Estimates for ideal, clean interfaces

1. CoAl(110) on RuB2(110) (ruthenium diboride structure): ML-r2SCAN+rVV10 (remark: this method has passed no lab check, and failed one on pairs that react) separation work 4.17 J/m²
2. CaS(100) (Fm-3m) on top of La2O2Se(01-11) (P-3m1): ML-r2SCAN+rVV10 ideal work of separation (W_sep) 0.97 J/m²